Estimates for ideal, clean interfaces

cubic Sc₃InN(110)/cubic InSb(110)
functional: estimated r2SCAN+rVV10
remark: this method failed a lab check: work of separation
interface separation energy: 1.95 J/m2

rhombohedral ZnTiO₃(0001)/trigonal CaMg₂As₂(0001)
functional: estimated r2SCAN+rVV10
interface separation energy: 1.5 J/m2

cubic HfC(100)/AlB2-type ThNi₂(101̄0)
functional: estimated r2SCAN+rVV10
interface separation energy: 3.14 J/m2

I4/mmm Pt2Si(112) on P63/mmc PtSn(10-10)
functional: estimated r2SCAN+rVV10
interface separation energy: 2.42 J/m2

orthorhombic V₃B₄(112)/orthorhombic CaBr₂(100)
functional: estimated r2SCAN+rVV10
remark: this method failed a lab check: work of separation
interface separation energy: 0.74 J/m2

tetragonal ThOTe(001)/trigonal MgAl₂C₂(0001)
functional: estimated r2SCAN+rVV10
interface separation energy: 0.54 J/m2

hexagonal Pt₂B(101̄0)/hexagonal NiSb(0001)
functional: estimated r2SCAN+rVV10
interface separation energy: 3.45 J/m2

cubic ScAl₃(100)/hexagonal Tc(0001)
functional: estimated r2SCAN+rVV10
interface separation energy: 4.08 J/m2

rhombohedral RbErO₂(0001)/cubic K₂PtCl₆(111)
functional: estimated r2SCAN+rVV10
interface separation energy: 0.47 J/m2

body-centered cubic Li(111)/CrB-type NiB(110)
functional: estimated r2SCAN+rVV10
interface separation energy: 2.98 J/m2

hexagonal Ru(101̄1)/hexagonal ZrB₂(101̄1)
functional: estimated r2SCAN+rVV10
interface separation energy: 4.57 J/m2

bcc Cs(100)/monoclinic NdSe₂(100)
functional: estimated r2SCAN+rVV10
remark: this method failed a lab check: work of separation
interface separation energy: 0.86 J/m2

FeB-type ZrGe(001)/tetragonal CuAl₂(101)
functional: estimated r2SCAN+rVV10
interface separation energy: 2.14 J/m2

antifluorite Na₂O(111)/rhombohedral MoS₂(0001)
functional: estimated r2SCAN+rVV10
interface separation energy: 0.37 J/m2

D03 Fe₃Si(110)/orthorhombic Sb₂Se₃(101)
functional: estimated r2SCAN+rVV10
remark: this method failed a lab check: work of separation
interface separation energy: 2.03 J/m2

hexagonal Hf(101̄1)/cubic MgAl₂O₄(110)
functional: estimated r2SCAN+rVV10
remark: this method failed a lab check: work of separation
interface separation energy: 2.24 J/m2